Meanwhile, the ML-estimated formation enthalpy of the Y-Rh compound Y2Rh17 is -0.11 eV per atom.
Inset: Ce2CaSi2SO11; ML-estimated enthalpy of formation from the elements = -3.18 eV/atom.